Surrogate-model predictions for known or invented materials.

With ML-r2SCAN with HSE06's shift, we obtain for amorphous Ti46Hf43Y11 oxide (remark: a learned potential made the glass; this method failed a lab check) a predicted Tauc gap of 4.25 eV. Calculations on V-terminated trivanadium silicide (001) covered by cadmium(0001) with ML-r2SCAN+rVV10 (remark: this method failed a lab check) yield a work of separation of 2.27 J/m². With ML-r2SCAN, we obtain for crystalline VWN2 on a-HfO2 (remark: a learned potential made the glass; this method failed a lab check) an effective work function of 3.91 eV. With ML-r2SCAN, we obtain for GaLi3Se4 (P21/m) an electronic permittivity by r2SCAN of 6.09.